Rough figures, taken from calculations and perturbed at random

When H in an interstitial position paired with a La atom occupying a Zr lattice site in ordered Hf₀.₅Zr₀.₅O₂ in Pc, No. 7 (ordered arrangement of the alloy atoms) is calculated with approximate HSE06 (remark: the host may rearrange around La_Zr–H_i(+2); the host may rearrange around La_Zr(+2)), the binding energy (positive if they attract) (Fermi level at the host's own trapped hole's level) is -0.04 eV.